Surrogate-model predictions

monoclinic HfO2, nearest-neighbor pair of a Ta atom occupying a Hf site and Nb on the Hf site / estimated HSE06 (remark: shallow levels aren't counted) / CBM-referenced depth of ε(+2/+1): 2.14 eV